ML-r²SCAN+U predicts that hexagonal PbNi6Mn2Te3O18 [P63/m, hexagonal] has an electron effective mass of 1.15 m_e.

ML-r²SCANh gives monoclinic Sn3GeO5 [P21, monoclinic] an electronic permittivity of 5.26.